body-centered cubic tantalum (110) contact on cubic barium oxide (100) / ML-r2SCAN+rVV10 with HSE06 band edges (remark: this method failed a lab check) / n-type Schottky barrier height: -0.07 eV
amorphous TiSiBOx (Ti:Si:B = 37:35:28) / ML-r2SCAN+rVV10 (remark: a learned potential made the glass) / ΔEf: -2.94 eV/atom